4H-SiC(000-1) covered by tantalum diboride was studied in ML-DFT (r2SCAN), where its interfacial energy σ equals 1.29 J/m². Within ML-DFT (r2SCAN), Hf5Ga3 on AlAs(110) is found to have an interfacial energy σ of 0.46 J/m². InGaAs2(110) covered by lead was studied in ML-DFT (r2SCAN), where its interfacial energy σ equals 0.49 J/m². Within ML-DFT (r2SCAN), gallium antimonide (001) covered by Ni2Ga3 is found to have an interfacial energy σ of 1.01 J/m². zinc oxide (000-1) covered by LaIr5 was studied in ML-DFT (r2SCAN), where its interfacial energy σ equals -1.56 J/m². Within ML-DFT (r2SCAN), 4H-SiC(0001) covered by calcium is found to have an interfacial energy σ of 1.09 J/m². Within ML-DFT (r2SCAN), gallium nitride (0001) covered by zirconium monogermanide is found to have an interfacial energy σ of 0.85 J/m². Within ML-DFT (r2SCAN), gallium arsenide (001) covered by Ca5Ag3 is found to have an interfacial energy σ of -1.49 J/m². c-BN(110) covered by Pt3Sn was studied in ML-DFT (r2SCAN), where its interfacial energy σ equals 3.75 J/m². F-terminated diamond(001) covered by V3Pd was studied in ML-DFT (r2SCAN), where its interfacial energy σ equals -1.51 J/m². Within ML-DFT (r2SCAN), gallium nitride (0001) covered by ScPd3 is found to have an interfacial energy σ of 1.13 J/m². germanium(001) covered by Mg2Au was studied in ML-DFT (r2SCAN), where its interfacial energy σ equals 0.70 J/m². Within ML-DFT (r2SCAN), germanium(110) covered by nitinol is found to have an interfacial energy σ of 0.15 J/m². Within ML-DFT (r2SCAN), SiGe(001) covered by Pt5Ga3 is found to have an interfacial energy σ of -0.07 J/m². Within ML-DFT (r2SCAN), gallium phosphide (110) covered by nitinol is found to have an interfacial energy σ of -0.14 J/m². Within ML-DFT (r2SCAN), c-BN(110) covered by TiCr2 is found to have an interfacial energy σ of 2.97 J/m².